In place of calculations or measurements, all entries below give a machine-learned model's estimate of what the named method would yield. Some random noise has been added.

The ML-r2SCAN+rVV10 number for the relaxed interfacial work of separation of Cu(111) on B-ended aluminium diboride-type NbB2(0001) with an amount of N equivalent to 3/4 ML where the two meet (remark: this method has passed no lab check, and failed one on pairs that react) is about 0.4 J/m².
The ML-HSE06 value of the neutral-state binding energy for SiGe (F-43m) containing an interstitial Ag atom and vanadium on the Si sublattice as nearest neighbours is 2.4 eV.
Entry for Ni(001) on Y2SiO5(001) (X2 oxyorthosilicate structure) with B impurities at 4.1e14 cm⁻² trapped beneath the film (remark: this method failed a lab check: a work of adhesion's change between two substrates): ML-r2SCAN+rVV10 relaxed interfacial work of separation = 1.6 J/m².
We report the ML-HSE06 attachment energy (one extra neutral interstitial joining a neutral cluster, positive if bound) for the complex formed when the Au_i defect joins a single Sn3V defect in Ge as 3.34 eV.
What does ML-HSE06 give for the binding energy (cost of moving the two defects far apart, all species neutral) of Ti at a site normally held by Si and the W_i defect side by side in silicon? about 2.0 eV.
Entry for Rh(111) on Pt-ended delafossite-type PtCoO2(0001) with Cl at a coverage of 1/4 ML trapped beneath the film (remark: this method has passed no lab check, and failed one on pairs that react): ML-r2SCAN+rVV10 relaxed film-substrate work of separation = 2.25 J/m2.
The entry for one Zn atom in place of a host Ti atom next to substitutional Zr on the Sr site in tetragonal SrTiO3 records the ML-HSE06 pair binding strength (energy by which the neutral pair lies below its separate neutral constituents) as 3.8 eV.
For the association energy (energy released on pairing, with all species neutral) of a complex of a vacancy left by a missing W atom and an interstitial Ni atom at nearest-neighbour separation in WS2 (P63/mmc), ML-HSE06 yields 2.5 eV.
Our ML-HSE06 estimate of the pair binding energy for a defect pair in ZnO (P63mc) with the Sc interstitial next to As at a site normally held by O (remark: all defects neutral) is 2.4 eV.
The ML-r2SCAN prediction for the work of separation (relaxed, with the impurity staying on whichever surface gives the lower energy) of the Al(111)/MgB-ended MgB2(10-14) (aluminium diboride structure) interface with N at an areal density of 9.7 nm^-2 (remark: not checked against measurements) is 2.3 J/m2.
ML-r2SCAN predicts the segregation energy (minimum dopant energy over interface sites minus its energy within the semiconductor) for a single Zr interstitial located at the Ge(001)/Sc boundary (remark: an idealized interface) to be -0.88 eV.
For Cu(111) on zircon-type HfSiO4(101) with an amount of S equivalent to 0.25 ML trapped beneath the film (remark: this method failed a lab check: a work of adhesion's change between two substrates), the ML-r2SCAN+rVV10 relaxed adhesion energy (work per area to split the interface, minimized over which surface keeps the impurity) is about 0.6 J/m².
Checked the ML-HSE06 binding energy (neutral pair relative to its separate neutral parts, positive if bound) for Si on the Sb sublattice and a single Ta interstitial in adjacent positions in the GaSb (F-43m) lattice and got 1.16 eV.
For a system consisting of one Ti atom in place of a host Al atom as a nearest neighbour of N at a site normally held by O in LaAlO3 (R-3c) (remark: all defects neutral), the ML-HSE06 defect-pair binding energy is about 4.2 eV.
